According to ML-r2SCAN, Sr11Mg4Sn6 [P-31m] has a formation energy per atom of -0.6 eV per atom.
At the ML-r2SCAN level, orthorhombic Ba₂₁In₃GeAs₃N₆ [Cmmm] shows a formation energy per atom of -0.7 eV per atom.
According to ML-r²SCAN+rVV10, orthorhombic Ca₃GaP₃ [Pnma] has a formation energy per atom of -1.2 eV per atom.
According to ML-r2SCAN, tetragonal TiNi₅Pb₂ [I4/mmm] has a formation energy per atom of -0.1 eV per atom.